Estimates, from a fitted model

Table. ML-estimated highest phonon frequency [cm⁻¹].
Ca9Sb11Cd3Al3: 283
LiNb(SiO3)2: 1067
rhombohedral TlHS2 (R-3m): 1819
Al2CeRh2: 354
Ce8NiSn3Se7N5: 471
Zn3AsN: 489
vanadium(V) bromide: 382
MnSbSe3: 226
Zn2Cu(FO)2: 653
cubic BaCu3Si4O12 (Im-3): 1075
Ta2Te3.92Ir0.08Br10O: 498
tetragonal strontium ruthenium manganese oxide SrRu0.23Mn0.77O3 (I4/mcm): 698
trigonal K3Cr2HO8 (P-3m1): 1424
Zr0.99Sc0.01: 163
tetragonal GaSb3Si2 (P-4m2): 356
Ag2HgSiSe4: 437